Approximate values: calculated results with some random noise added.

Applied to the Ta-O pair (Ta_Hf–O_i) in HfZrO4 (Pc, alloy in an ordered configuration) (remark: the host may rearrange around Ta_Hf–O_i(-7); Ta_Hf–O_i(-7) may not be converged; some electrons of Ta_Hf–O_i(-7) may be the host's own; Ta_Hf(-5) may not be converged), approximate PBE0 gives the association energy (Ta_Hf^5- + O_i^2- → (Ta_Hf-O_i)^7-, positive means attraction) as -0.3 eV.
In the case of the N-N pair (N_C–N_i) in 4H-SiC (remark: N_i can rearrange into a lower defect), the association energy (N_C^+ + N_i^- → (N_C-N_i)^0, positive means attraction) from approximate HSE06 hybrid DFT is 1.4 eV.
The association energy (Fermi level at the host's own trapped hole's level, positive means attraction) for the Al-Nb pair (Al_Ti–Nb_Ti) in tetragonal SrTiO3 (remark: sensitive to the host's soft mode; the perfect host can distort, which the reference lacks), according to approximate HSE06 hybrid DFT, is 0.3 eV.
In approximate r2SCAN meta-GGA, the association energy (Hf_Ge^0 + Si_Ge^0 → (Hf_Ge-Si_Ge)^0, positive means attraction) associated with the Hf-Si pair (Hf_Ge–Si_Ge) in hexagonal GeO2 is about 0.1 eV.
For the Si-H pair (Si_La–H_i) in hexagonal La2O3, the approximate r2SCAN meta-GGA association energy (Si_La^- + H_i^- → (Si_La-H_i)^2-, positive means attraction) is 0.0 eV.
For a system consisting of C on O's site next to Zr on Si's site in α-quartz SiO2 (P3221) (remark: C_O–Zr_Si(-2) has rearranged away from the named sites), the approximate HSE06 hybrid DFT association energy (EF at the CBM, positive means attraction) is about 1.36 eV.
Question: For the Al-Mg pair (Al_Zr–Mg_Zr) in monoclinic ZrO2 (P2_1/c), what is the association energy (Al_Zr^- + Mg_Zr^2- → (Al_Zr-Mg_Zr)^3-, positive means attraction) in approximate PBE0? Answer: -0.66 eV.
The association energy (Li_Be^+ + Va_Be^+ → (Li_Be-Va_Be)^2+, positive means attraction) obtained with approximate HSE06 hybrid DFT for Li on Be's site next to a vacancy of Be in wurtzite BeO (P63mc) (remark: Li_Be–v_Be(+2) can rearrange into a lower defect; the host may rearrange around Li_Be–v_Be(+2); Li_Be–v_Be can rearrange into a lower defect) is -0.1 eV.
The approximate HSE06 hybrid DFT result for the association energy (B_C^- + Va_Si^0 → (B_C-Va_Si)^-, positive means attraction) of B on C's site next to a vacancy of Si in 3C-SiC (F-43m) (remark: B_C–v_Si(-1) can rearrange into a lower defect; v_Si can rearrange into a lower defect) is 1.34 eV.
In the approximate r2SCAN meta-GGA description of the Ag-vacancy pair (Ag_Zn–Va_O) in ZnO, the association energy (Ag_Zn^- + Va_O^2+ → (Ag_Zn-Va_O)^+, positive means attraction) is 1.9 eV.
Note that the approximate HSE06 hybrid DFT association energy (Re_W^+ + Va_W^2- → (Re_W-Va_W)^-, positive means attraction) for the Re-vacancy pair (Re_W–Va_W) in 2H-WS2 (P6_3/mmc) (remark: the donor level of Re_W is probably too deep) is 1.3 eV.
Checked the approximate HSE06 hybrid DFT association energy (C_B^- + N_B^- → (C_B-N_B)^2-, positive means attraction) for the C-N pair (C_B–N_B) in h-BN (remark: some electrons of C_B–N_B(-2) may be the host's own; the host may rearrange around N_B(-1)) and got 2.10 eV.
